monoclinic TlCrAs$_{2}$Se$_{6}$S (C2) by ML-r2SCAN+rVV10 -> formation energy per atom -0.3 eV per atom